Output of a DFT surrogate for possibly hypothetical materials

Co₁₅Ga₂₀Cr₃Mg₂Ca₁₀ (P6₃mc) / ML-r²SCAN / mean interband ε2 from 800 to 2500 nm: 37.4
LaPtAgGa2 (I-4m2) / ML-r²SCAN / mean interband ε2 from 800 to 2500 nm: 34.1